crystal  symmetry  theory  transverse sound speed [km/s]
Sr<sub>3</sub>NiZn<sub>3</sub>  C2/m, #12  ML-r2SCAN meta-GGA  1.65
SrAl<sub>2</sub>CrNi<sub>10</sub>Sb<sub>3</sub>  P-1, #2  ML-r2SCAN meta-GGA  2.59
Au2ScBSb4  I-4  ML-r2SCAN meta-GGA  1.80
Nb<sub>2</sub>Te<sub>3</sub>S  Pm, #6  ML-r2SCAN meta-GGA  1.83
AgGaSe<sub>2</sub>  I-42d, #122  ML-r2SCAN meta-GGA  1.71
Sc<sub>4</sub>HfSi<sub>3</sub>  P4/mmm, #123  ML-r2SCAN meta-GGA  3.57
trigonal Al2CoRuPt2Rh  P3  ML-r2SCAN meta-GGA  2.78
CaSc<sub>7</sub>In<sub>7</sub>SiN<sub>16</sub>  P1, #1  ML-r2SCAN meta-GGA  3.33
Zr<sub>2</sub>Nb<sub>2</sub>Ru  I4/mmm, #139  ML-r2SCAN meta-GGA  2.59
Tb3CoAl3Ge2  P-62m  ML-r2SCAN meta-GGA  3.19
HfTi2In9  R-3m  ML-r2SCAN meta-GGA  1.95
Ca<sub>4</sub>YMg<sub>5</sub>  P4/mmm, #123  ML-r2SCAN meta-GGA  2.92
Ca<sub>9</sub>Mg<sub>3</sub>AlZn<sub>3</sub>Si<sub>12</sub>  Imm2, #44  ML-r2SCAN meta-GGA  3.97
HfNiGe2  P4/nmm  ML-r2SCAN meta-GGA  2.77
CrPtPd2  P4/mmm  ML-r2SCAN meta-GGA  2.35
Hg<sub>2</sub>GeSiAs<sub>4</sub>  I-4, #82  ML-r²SCAN+rVV10  2.18
Rh<sub>2</sub>ZnSn<sub>2</sub>  P-3m1, #164  ML-r2SCAN meta-GGA  2.39
Mg<sub>12</sub>Zn<sub>4</sub>In<sub>28</sub>Ga<sub>7</sub>Pt<sub>16</sub>  Fmm2, #42  ML-r2SCAN meta-GGA  1.89
MgTi<sub>5</sub>Mn<sub>5</sub>Pd<sub>3</sub>  R-3m, #166  ML-r2SCAN meta-GGA  3.00
Mg<sub>2</sub>Cu<sub>7</sub>Sn<sub>3</sub>Pd<sub>4</sub>Rh  R-3m, #166  ML-r2SCAN meta-GGA  1.91
AuAsW  Pca2<sub>1</sub>, #29  ML-r²SCAN+rVV10  1.82
MgVO2  Fd-3m  ML-r²SCAN+U  5.01
Ag<sub>6</sub>Zn<sub>3</sub>Ga<sub>2</sub>  P-1, #2  ML-r2SCAN meta-GGA  1.72
HfPd<sub>6</sub>Zn  P4/mmm, #123  ML-r2SCAN meta-GGA  2.18
CoNiIr2  I-4m2  ML-r2SCAN meta-GGA  2.91
Pd<sub>7</sub>BSn<sub>2</sub>  I4/mmm, #139  ML-r2SCAN meta-GGA  2.00
Co3(PO4)2  P-1  ML-r2SCAN meta-GGA  3.12
FeAl2ZnB3  Cmcm  ML-r2SCAN meta-GGA  4.80
Nb<sub>2</sub>VCo  Ama2, #40  ML-r2SCAN meta-GGA  3.25
LuAu<sub>3</sub>Al<sub>7</sub>  R-3c, #167  ML-r2SCAN meta-GGA  2.89
C<sub>16</sub>H<sub>8</sub>Cl<sub>2</sub>F<sub>6</sub>NiO<sub>4</sub>  P-1, #2  ML-r²SCAN+rVV10  1.85
LaNi<sub>2</sub>Mn<sub>3</sub>  P6/mmm, #191  ML-r2SCAN meta-GGA  2.56